amorphous Ge70Ti30 oxide by ML-r²SCAN (remark: a learned potential made the glass) => estimated gap with tail states 3.45 eV
Si$_{26}$As$_7$Se$_{67}$ glass (at.%) by ML-HSE (remark: a learned potential made the glass) => estimated gap without tail states 2.84 eV
amorphous Al53As21Ta15La11 oxynitride with 20% N by ML-r²SCAN (remark: a learned potential made the glass) => estimated gap with tail states 3.05 eV
amorphous Ga8Sb7Se63S22 by ML-HSE (remark: a learned potential made the glass) => estimated gap without tail states 1.86 eV
Si$_{23}$As$_{29}$Te$_4$S$_{44}$ glass (at.%) by ML-r2SCAN+D3 (remark: a learned potential made the glass) => estimated gap without tail states 2.11 eV
Ge$_{27}$Sb$_{10}$Te$_{21}$Se$_{42}$ glass (at.%) by ML-r2SCAN+D3 (remark: a learned potential made the glass) => estimated gap without tail states 1.32 eV
As$_6$Sb$_{25}$Se$_{53}$S$_{16}$ glass (at.%) by ML-r2SCAN+D3 (remark: a learned potential made the glass) => estimated gap without tail states 1.23 eV
Ga$_{17}$Si$_{83}$ glass (at.%) by ML-r2SCAN+D3 (remark: a learned potential made the glass) => estimated gap without tail states 1.74 eV
Mg$_{29}$Ge$_{44}$Se$_{23}$S$_4$ glass (at.%) by ML-HSE (remark: a learned potential made the glass) => estimated gap without tail states 2.16 eV
amorphous Si85Ta8La7 oxynitride with 8% N by ML-r²SCAN (remark: a learned potential made the glass) => estimated gap with tail states 3.39 eV
amorphous Si53Sc29Ta18 oxide by ML-HSE (remark: a learned potential made the glass) => estimated gap with tail states 5.29 eV
SiO$_2$–Y$_2$O$_3$–TiO$_2$ glass (74.9 mol% SiO$_2$, 17 mol% Y$_2$O$_3$, 8.2 mol% TiO$_2$) by ML-HSE (remark: a learned potential made the glass) => estimated gap with tail states 4.89 eV
Sb$_{18}$Te$_{16}$S$_{66}$ glass (at.%) by ML-HSE (remark: a learned potential made the glass) => estimated gap without tail states 1.66 eV
Ge$_{14}$Sb$_{29}$Te$_{20}$Se$_{37}$ glass (at.%) by ML-r2SCAN+D3 (remark: a learned potential made the glass) => estimated gap without tail states 1.28 eV
SiO$_2$–MgO glass (97 mol% SiO$_2$, 3 mol% MgO) by ML-HSE (remark: a learned potential made the glass) => estimated gap with tail states 6.18 eV
SiO$_2$–Y$_2$O$_3$–Sc$_2$O$_3$ glass (88.9 mol% SiO$_2$, 6.7 mol% Y$_2$O$_3$, 4.4 mol% Sc$_2$O$_3$) by ML-HSE (remark: a learned potential made the glass) => estimated gap with tail states 5.94 eV
Ga$_{13}$As$_{20}$S$_{67}$ glass (at.%) by ML-HSE (remark: a learned potential made the glass) => estimated gap without tail states 2.33 eV
Mg$_{0.61}$Si$_{0.39}$O$_{1.14}$N$_{0.17}$ glass by ML-r²SCAN (remark: a learned potential made the glass) => estimated gap with tail states 3.40 eV
Ge$_{20}$Sb$_{15}$Te$_{65}$ glass (at.%) by ML-HSE (remark: a learned potential made the glass) => estimated gap without tail states 1.20 eV
SiO$_2$–SrO–Al$_2$O$_3$ glass (46.2 mol% SiO$_2$, 44 mol% SrO, 9.9 mol% Al$_2$O$_3$) by ML-r²SCAN (remark: a learned potential made the glass) => estimated gap with tail states 4.25 eV
amorphous Si61Mg39 oxynitride with 20% N by ML-r²SCAN (remark: a learned potential made the glass) => estimated gap with tail states 3.52 eV
amorphous Ge27Sb26Se36Te11 by ML-r2SCAN+D3 (remark: a learned potential made the glass) => estimated gap without tail states 1.18 eV
amorphous As15Sb14Si14S50Te7 by ML-r2SCAN+D3 (remark: a learned potential made the glass) => estimated gap without tail states 1.93 eV
amorphous La78Al16Si6 oxide by ML-r²SCAN (remark: a learned potential made the glass) => estimated gap with tail states 3.95 eV